Surrogate-model predictions

Ru(0001) on NaTaO₃(120)
functional: estimated r2SCAN+rVV10
remark: this method failed a lab check: a work of adhesion's change between two substrates
reversible work per unit area to separate the interface into two free surfaces: 1.16 J m-2